Estimates for ideal, clean interfaces

{"compound": "orthorhombic HfSi(001)/cubic NdCd(100)", "method": "ML-r2SCAN+rVV10", "ideal work of separation [J/m^2]": 2.46}
{"compound": "rhombohedral Ni3C(10-14)/rhombohedral CaSnO3(10-14)", "method": "ML-r2SCAN+rVV10", "remark": "this method failed a lab check: work of separation", "ideal work of separation [J/m^2]": 1.89}
{"compound": "Cmcm MgTi2O5(001) on Pmn21 Cu2MgSiS4(010)", "method": "ML-r2SCAN+rVV10", "ideal work of separation [J/m^2]": 0.46}
{"compound": "tetragonal Pd4S(100)/cubic Pt(100)", "method": "ML-r2SCAN+rVV10", "ideal work of separation [J/m^2]": 3.7}
{"compound": "P63/mmc Zr(10-11) on Pm-3m YPd3(111)", "method": "ML-r2SCAN+rVV10", "ideal work of separation [J/m^2]": 3.36}
{"compound": "cubic Ni(110)/trigonal Zr5Te6(10-10)", "method": "ML-r2SCAN+rVV10", "ideal work of separation [J/m^2]": 2.86}
{"compound": "P-3m1 Ta2C(0001) on P-6m2 NbN(10-11)", "method": "ML-r2SCAN+rVV10", "ideal work of separation [J/m^2]": 4.62}
{"compound": "Al(001) on top of SrMoO4(112)", "method": "ML-r2SCAN+rVV10", "remark": "this method failed a lab check: a work of adhesion's change between two substrates", "ideal work of separation [J/m^2]": 0.74}